Predictions of a model fitted to DFT:

With ML-r2SCAN meta-GGA, we obtain for La₂RuCu (P2₁/m) an ε2 at 633 nm of 26.3.

Calculations on Zr₂Pt₂Ge (P4/mbm) with ML-r2SCAN meta-GGA yield an ε2 at 633 nm of 25.6.